Estimated by a model fitted to DFT

With surrogate HSE06, we obtain for Si on the O site paired with Zn on the Ga site in β-Ga2O3 [C2/m] a binding energy (positive if they attract) (Si_O(+4) + Zn_Ga(+1) → Si_O–Zn_Ga(+5)) of 4.3 eV.